Estimates, from a fitted model

For each compound: ML-estimated band gap [electron volts]; ML-estimated maximum zone-centre phonon frequency [cm⁻¹]; ML-estimated volume per atom [Å³]; ML-estimated coefficient of thermal conductivity [W/(m K)]; ML-estimated Debye characteristic temperature [kelvin]
Al9H8S is 2.48 1575 13.12 7.3 490
KNb0.4Ta0.6O3 is 3.28 639 12.84 7.6 500
MnS3 (P-421m) is 1.89 500 19.46 3.27 330
AgZn3PS6 is 2.86 549 20.1 1.04 290
AgBr0.7Cl0.3 is 2.62 117 23.3 0.67 150
AlSb2Se4Br is 1.45 347 27.4 0.70 170
CdLi2GeSe4 is 2.20 372 24.3 2.06 230
YRbI4O12 is 4.22 819 16.45 0.97 220